All values below are estimates from a machine-learned model of what the named method would give, not calculations or measurements. Some random noise has been added.

If estimated HSE06 is used for substitutional Ta on the Ga site adjacent to Mg at a site normally held by Ga in GaSb (F-43m), the resulting binding energy (neutral pair relative to its separate neutral parts, positive if bound) is about 1.11 eV.
For P at a site normally held by Ge at the boundary between Ge(111) and a film of Ti2Pd (remark: an idealized interface), the best-site segregation energy expected from estimated r2SCAN is about -1.7 eV.
When an extra Ti atom between lattice sites at the interface of ErAs on Ge(110) (remark: an idealized interface) is treated with estimated r2SCAN, the interface segregation energy is -2.56 eV.
Estimated r2SCAN | the CaGe/Ge(110) heterointerface hosting Se on the Ge sublattice (remark: an idealized interface) | interfacial segregation energy (energy at the preferred interface site, taking the semiconductor interior as zero) | -2.5 eV
